Approximate values: calculated results with some random noise added.

The approximate r²SCAN+rVV10 prediction for the work of separation per unit area of Pca21 ZrO2(110) with a Fm-3m CoSi2(110) overlayer (remark: this method failed a lab check: work of separation) is about 1.91 J/m^2.
The entry for WTeSe on BiOBr (remark: this method failed a lab check: barrier for holes) records the approximate r²SCAN+rVV10 with HSE06 band edges barrier height for holes going from the bottom layer to the top layer as -3.02 eV.
The approximate HSE metastable (−1/−2) thermodynamic transition level below the conduction band edge for a H–P defect pair (H_i–P_Si) in Si2N2O (Cmc21) is about 1.67 eV.
For a H–Sr defect pair (H_i–Sr_Hf) in monoclinic HfO2 (remark: the host may rearrange around Sr_Hf–H_i(+1)), approximate HSE gives the metastable (+1/0) thermodynamic transition level below the conduction band edge as about 4.7 eV.
With approximate HSE, the (+1/0) thermodynamic transition level above the valence band edge for a Zr–Sc defect pair (Zr_Hf–Sc_Hf) in hafnium oxide (HfO2) (Pca21) is about 0.47 eV.
The entry for Hg in Ru at 600 K records the approximate r²SCAN strongest segregation energy as -1.3 eV.
The predicted barrier height for holes going from the bottom layer to the top layer for WSe2 on In2Se3-oct (remark: unreliable, as it has next to no gap; this method failed a lab check: barrier for holes), using approximate r²SCAN+rVV10 with HSE06 band edges, is about -1.6 eV.
Q: What is the approximate PBE0 (+1/−1) thermodynamic transition level above the valence band edge for F on O's site next to a vacancy of O in Si2N2O (Cmc21)? A: 4.13 eV.
In approximate HSE, the (+1/0) thermodynamic transition level below the conduction band edge associated with As on Si's site next to C on Si's site in diamond cubic Si (Fd-3m) is about 0.6 eV.
Approximate HSE puts the migration energy for two-dimensional diffusion in the (0 0 1) plane for migration of the Sn_Y–V_Y pair in rhombohedral YOF (2- charge state) at 3.03 eV.
